Surrogate-model predictions

compound  method  remark  ideal work of separation [J m⁻²]
RhTe(10$\bar{1}$0) (P6$_{3}$/mmc) on top of ErAs(100) (Fm$\bar{3}$m)  ML-r²SCAN+rVV10  -  0.79
PbTiO$_{3}$(110) (Pm$\bar{3}$m) on top of KNbO$_{3}$(010) (Amm2)  ML-r²SCAN+rVV10  -  2.46
I-42d CuGaS2(101) on R-3m LaCuO2(01-12)  ML-r²SCAN+rVV10  -  1.07
Pm-3m Fe4N(100) on Pbca ZnAs(100)  ML-r²SCAN+rVV10  this method failed a lab check: work of separation  2.71
RbErS$_{2}$(0001) (R$\bar{3}$m) on top of Li$_{2}$S(111) (Fm$\bar{3}$m)  ML-r²SCAN+rVV10  -  0.25
RuGe(100) (P2$_{1}$3) on top of Ca$_{4}$Bi$_{2}$O(001) (I4/mmm)  ML-r²SCAN+rVV10  -  1.91
LaS(100) (Fm$\bar{3}$m) on top of In(101) (I4/mmm)  ML-r²SCAN+rVV10  -  1.2
Zn(0001)–AlN(10$\bar{1}$0) (wurtzite structure) interface  ML-r²SCAN+rVV10  this method failed its lab check  1.5
Ni(111)–MoO$_{3}$(100) (molybdite structure) interface  ML-r²SCAN+rVV10  this method failed a lab check: a work of adhesion's change between two substrates  1.21
ThRh$_{3}$(111) (Pm$\bar{3}$m) on top of Hf(0001) (P6$_{3}$/mmc)  ML-r²SCAN+rVV10  -  4.63
P-3m1 MgBr2(0001) on Fm-3m SnTe(111)  ML-r²SCAN+rVV10  -  0.16
AuSn$_{4}$(010) (Ccce) on top of Co(10$\bar{1}$0) (P6$_{3}$/mmc)  ML-r²SCAN+rVV10  -  2.64
Pt(100) (Fm$\bar{3}$m) on top of Sr$_{3}$SiO(010) (Pnma)  ML-r²SCAN+rVV10  this method failed a lab check: work of separation  2.28
TaB$_{2}$(0001) (P6/mmm) on top of BaCO$_{3}$(001) (Pnma)  ML-r²SCAN+rVV10  this method failed a lab check: work of separation  0.38
BaSb$_{2}$O$_{6}$(10$\bar{1}$1) (P$\bar{3}$1m) on top of HgCdTe$_{2}$(100) (P$\bar{4}$m2) [zincblende (110)]  ML-r²SCAN+rVV10  -  0.37
Cd(0001)–ZrSi(210) (FeB structure) interface  ML-r²SCAN+rVV10  this method has passed no lab check, and failed one on pairs that react  1.54